Properties predicted by machine learning

With ML-r²SCAN, we obtain for Hf2Ir2AlBi (P1) (remark: without LO-TO splitting) a highest zone-center phonon of 307 cm⁻¹.
With ML-r²SCAN, we obtain for amorphous SiO2/HfO2 with an oxide layer of 50% Ga and 50% Li (remark: a learned potential made the glass; this method failed a lab check; the HfO2 is largely crystalline) a threshold shift of -0.529 V.
Calculations on orthorhombic CoBiSe (No. 31) with ML-r²SCAN yield a plasma frequency of 1.28 eV.
With ML-r2SCAN, quasi-harmonic to first order, we obtain for hexagonal TlZr$_{2}$Mg (No. 194) a mean linear thermal expansion at 300 K by r2SCAN of 11.0 10⁻⁶/K.
Calculations on La8In2I (Immm) with ML-r²SCAN yield a formation energy of -0.48 eV per atom.
Calculations on a (11$\bar{2}$0)-oriented surface of rhombohedral AlIr$_{2}$ReGd$_{4}$CaH$_{24}$ (No. 160) with ML-r²SCAN yield an ionization energy of 4.16 eV.
With ML-r²SCAN, we obtain for tetragonal calcium orthogermanate (No. 76) (300 K) an isotopically pure lattice thermal conductivity of 3.5 W/(m K).
With ML-r2SCAN with HSE06 band edges, we obtain for Nb3Au2 on H-terminated diamond(110) (remark: this method failed a lab check) an electron barrier of 4.91 eV.
Calculations on paired Al-on-Bi and Bi-on-Al antisites in hexagonal Bi$_{2}$Al$_{3}$RhY$_{3}$ (No. 189) (charge: 0) with ML-r²SCAN yield an energy to exchange two nearby atoms of 0.98 eV.
Calculations on the Si$_{0.4375}$Ge$_{0.5}$Sn$_{0.0625}$/Al$_{0.0625}$Ga$_{0.9375}$As$_{0.75}$P$_{0.25}$ heterojunction on a (110) Ge substrate with ML-HSE06 + spin-orbit coupling (remark: this method failed a lab check) yield a hole barrier from the first layer into the second of 0.45 eV.
Calculations on a (001)-oriented surface of orthorhombic NiCuKF$_{6}$ (No. 62) (from the bulk band edges) with ML-HSE06 yield an ionization energy of 9.03 eV.
Calculations on tetragonal Al$_{3}$Hg$_{2}$Ag$_{3}$Te$_{8}$ (No. 81) (300 K) with ML-r2SCAN+rVV10 yield an isotopically pure lattice thermal conductivity of 0.57 W/(m K).